Machine-learned estimates follow: all values approximate what the named method would give, and none is a calculation or measurement. Some random noise has been added.

Checked the estimated r²SCAN segregation energy (negative when the best interface site is more stable than a site inside the semiconductor) for one S atom in place of a host Si atom at the junction of Sr₅Ge₃ (relaxed from COD 8101451) and Si (110) (remark: an idealized interface) and got about -4.26 eV.
If you need the bulk-to-interface segregation energy for a single Cr interstitial at an interface site in the Sn (white tin)/Si (100) stack (remark: an idealized interface), estimated r²SCAN gives -0.6 eV.
We report the estimated r²SCAN energy of segregation (dopant at the optimal interface site minus dopant in the semiconductor) for Ca on Si (100) with an extra F atom between lattice sites at the interface (remark: an idealized interface) as about -4.4 eV.
The interface segregation energy (lowest-energy interface site minus semiconductor bulk site) obtained with estimated r²SCAN for substitutional Te on the Si site at an interface site in the Y₃Au₂ (relaxed from COD 2018283)/Si (100) stack (remark: an idealized interface) is -3.11 eV.
Based on estimated r²SCAN, the minimum segregation energy (interface minus semiconductor interior, at the most favourable site) for interstitial S at the interface of Si (100) with an overlayer of a-In₀.₈Nb₀.₂O₁.₇ (remark: an idealized interface; a learned potential made the glass) is estimated at -3.2 eV.
Estimated r²SCAN | Li at an interstitial site located at the Si (100)/Cr₃Si boundary (remark: an idealized interface) | interfacial dopant segregation energy | -0.85 eV
As for the Sc_i defect at the interface of La on Ge (111) (remark: an idealized interface), the segregation energy (minimum dopant energy over interface sites minus its energy within the semiconductor) with estimated r²SCAN comes out at -2.89 eV.
